Machine-learning estimates, not calculations

Pnma IrSi(101)/I4/mmm In(110) by estimated r2SCAN+rVV10 → work of separation per unit area 2.04 J/m^2
P-3m1 ZrTe2(0001)/P-3m1 Nd2O2S(0001) by estimated r2SCAN+rVV10 (remark: this method failed a lab check: work of separation) → work of separation per unit area 0.56 J/m^2